Machine-learning estimates, not calculations

Compound & Method & Remark & Result \\
\hline
AuSn(10$\bar{1}$0) [P6$_3$/mmc] grown on In(101) [I4/mmm] & estimated r2SCAN+rVV10 & - & work per unit area to separate the interface into two free surfaces 1.11 J/m2 \\
Au(001) on Sr-ended SrHfO3(010) (orthorhombic perovskite structure) & estimated r2SCAN+rVV10 & this method failed a lab check: a work of adhesion's change between two substrates & reversible work per unit area to separate the interface into two free surfaces 0.91 J/m2 \\
P63/mmc TiSe(10-10) on Pnma SnSe(100) & estimated r2SCAN+rVV10 & this method failed a lab check: work of separation & work per unit area to separate the interface into two free surfaces 0.29 J/m2 \\
Pnma IrGe(001) on I4/mcm Cr5B3(001) & estimated r2SCAN+rVV10 & - & work per unit area to separate the interface into two free surfaces 4.48 J/m2 \\
I41/amd TiO2(101) on Fdd2 Au2O3(010) & estimated r2SCAN+rVV10 & - & work per unit area to separate the interface into two free surfaces 2.2 J/m2 \\
Nb(110) coating on Nb$_2$C(01$\bar{1}$1) (anti-CdI2 structure) & estimated r2SCAN+rVV10 & this method has passed no lab check, and failed one on pairs that react & reversible work per unit area to separate the interface into two free surfaces 4.16 J/m2 \\
Ta$_2$AlC(0001) [P6$_3$/mmc] grown on NiSi$_2$(110) [Fm$\bar{3}$m] & estimated r2SCAN+rVV10 & - & work per unit area to separate the interface into two free surfaces 4.34 J/m2 \\
Pd$_2$Ge(10$\bar{1}$0) [P$\bar{6}$2m] grown on SmRh(110) [Pm$\bar{3}$m] & estimated r2SCAN+rVV10 & - & work per unit area to separate the interface into two free surfaces 2.9 J/m2 \\
Ti$_3$AlN(100) [Pm$\bar{3}$m] grown on YPtSb(100) [F$\bar{4}$3m] & estimated r2SCAN+rVV10 & this method failed a lab check: work of separation & work per unit area to separate the interface into two free surfaces 2.42 J/m2 \\
W(110) [Pm$\bar{3}$n] grown on Ta$_6$S(001) [C2/c] & estimated r2SCAN+rVV10 & - & work per unit area to separate the interface into two free surfaces 6.39 J/m2 \\
Pm-3m NdZn(111) on P42/mnm CrO2(101) & estimated r2SCAN+rVV10 & - & work per unit area to separate the interface into two free surfaces 3.72 J/m2 \\
Pnma PtSi(011) on Fm-3m Ag(110) & estimated r2SCAN+rVV10 & - & work per unit area to separate the interface into two free surfaces 1.99 J/m2 \\
Cmcm ZrSi(010) on Pnnm PtGe2(110) & estimated r2SCAN+rVV10 & - & work per unit area to separate the interface into two free surfaces 1.91 J/m2 \\
GeO$_2$(110) [P4$_2$/mnm] grown on MoS$_2$(0001) [R3m] & estimated r2SCAN+rVV10 & - & work per unit area to separate the interface into two free surfaces 0.37 J/m2 \\
Mo$_2$GaC(0001) [P6$_3$/mmc] grown on Nb(111) [Im$\bar{3}$m] & estimated r2SCAN+rVV10 & - & work per unit area to separate the interface into two free surfaces 4.76 J/m2 \\
Ta(110) coating on IrSi(011) (MnP structure) & estimated r2SCAN+rVV10 & this method has passed no lab check, and failed one on pairs that react & reversible work per unit area to separate the interface into two free surfaces 4.44 J/m2 \\